Within ML-r2SCAN meta-GGA, crystalline InTi on amorphous HfSiO4 with 2 O/nm² between them (remark: a learned potential made the glass; this method failed a lab check) is found to have an effective metal work function of 4.19 eV.